Machine-learning estimates, not calculations

formula  space group  case  method  result
monoclinic ZrO2  P2_1/c  F_{O}–In_{Zr} pair  ML-predicted hybrid DFT (HSE06)  E_b for (F_{O}-In_{Zr})^2- from F_{O}^0 + In_{Zr}^1- + e⁻ (positive = bound) 0.75 eV
zinc-blende Si0.5Ge0.5  -  B_{Ge}–N_{Si} pair, chemically ordered alloy  surrogate hybrid DFT (HSE06)  E_b for (B_{Ge}-N_{Si})^1- from B_{Ge}^1- + N_{Si}^0 (positive = bound) -0.11 eV
InGaZnO4 (indium gallium zinc oxide)  P2/m  Fe_{Ga}–H_{i} pair, chemically ordered alloy  surrogate hybrid DFT (HSE06)  E_b for (Fe_{Ga}-H_{i})^1+ from Fe_{Ga}^0 + H_{i}^1+ (positive = bound) 0.06 eV
alpha-quartz SiO2  P3221  C on Si's site next to I on O's site  ML-predicted hybrid DFT (HSE06)  E_b for (C_{Si}-I_{O})^3+ from C_{Si}^1+ + I_{O}^2+ (positive = bound) 1.23 eV
ferroelectric orthorhombic HfO2  -  Ag_{Hf}–Si_{Hf} pair  ML-estimated hybrid DFT (HSE06)  E_b for E_F = E_v + E_g/2 (positive = bound) 0.82 eV
wurtzite ZnO  P6_3mc  S_{O}–F_{i} pair  surrogate hybrid DFT (HSE06)  E_b for (S_{O}-F_{i})^1+ from S_{O}^0 + F_{i}^1+ (positive = bound) 1.62 eV
hexagonal BN  -  Be_{B}–Hf_{B} pair  ML-hybrid DFT (HSE06)  E_b for (Be_{B}-Hf_{B})^1- from Be_{B}^1- + Hf_{B}^0 (positive = bound) 0.41 eV
wurtzite AlN  P6_3mc  Zn_{Al}–Cr_{i} pair  ML-estimated hybrid DFT (HSE06)  E_b for neutral pair from neutral constituents (positive = bound) 4.04 eV
α-Al2O3  -  La_{Al}–Ni_{i} pair  surrogate hybrid DFT (HSE06)  E_b for n-type limit, E_F = E_c (positive = bound) 0.71 eV
C  Fd-3m  Si on C's site next to interstitial K  estimated hybrid DFT (HSE06)  E_b for neutral pair from neutral constituents (positive = bound) -0.19 eV
ZnTe (zinc telluride)  F-43m  Na_{Zn}–H_{i} pair  ML-estimated hybrid DFT (HSE06)  E_b for p-type limit, E_F = E_v (positive = bound) 0.73 eV
β-Si3N4  P6_3/m  Mg_{Si}–Li_{i} pair  estimated hybrid DFT (HSE06)  E_b for (Mg_{Si}-Li_{i})^0 from Mg_{Si}^1- + Li_{i}^1+ (positive = bound) 1.01 eV
zinc-blende GaAs  F-43m  Zn_{Ga}–Be_{i} pair  ML-estimated hybrid DFT (HSE06)  E_b for p-type limit, E_F = E_v (positive = bound) 0.94 eV
beta-Ga2O3  C2/m  Ge on Ga's site next to interstitial K  ML-estimated hybrid DFT (HSE06)  E_b for (Ge_{Ga}-K_{i})^2+ from Ge_{Ga}^1+ + K_{i}^1+ (positive = bound) -0.36 eV
Si2N2O  Cmc21  As on Si's site next to F on O's site  surrogate hybrid DFT (HSE06)  E_b for neutral pair from neutral constituents (positive = bound) 4.19 eV
wurtzite GaN  P63mc  Mn on Ga's site next to Na on Ga's site  estimated hybrid DFT (HSE06)  E_b for (Mn_{Ga}-Na_{Ga})^3- from Mn_{Ga}^1- + Na_{Ga}^2- (positive = bound) -0.93 eV